Surrogate-model predictions

Within estimated HSE06, a substitutional arsenic impurity at the oxygen site neighboring a substitutional beryllium impurity at the hafnium site in baddeleyite-type HfO2 (remark: shallow levels aren't counted) is found to have a transition level below conduction band (+3/+1) of 3.34 eV.